Machine-learning estimates, not calculations

Formula, Theory, Remark, Work of separation per unit area [J m-2]
Fd-3m SrPd2(100) on P21/c ZnAs2(100), ML-estimated r²SCAN+rVV10, this method failed a lab check: work of separation, 1.61
CuTe(001) (Pmmn)/Cu6Sn5(110) (C2/c) interface, ML-estimated r²SCAN+rVV10, -, 0.64
MgSiN2(100) (Pna2_1)/CaMoO4(101) (I4_1/a) interface, ML-estimated r²SCAN+rVV10, -, 1.45
Pd(111) (Fm-3m)/Mo2C(111) (Pbcn) interface, ML-estimated r²SCAN+rVV10, -, 4.25